MgGa₂SnAs₄(102) (space group #121) (from the bulk band edges) was studied in ML-HSE06, where its valence band maximum below the vacuum level equals 5.37 eV.